Calculated results with some random noise added

Formula, Symmetry, System, Method, Remark, Charge-conserving binding energy for C_O(+4) + N_O(+1) → C_O–N_O(+5) [eV]
alpha-Al2O3, R-3c, nearest-neighbour pair of C substituting for O and N occupying one O site, approximate HSE06, C_O–N_O(+5) may not be converged; C_O(+4) may not be converged, 3.47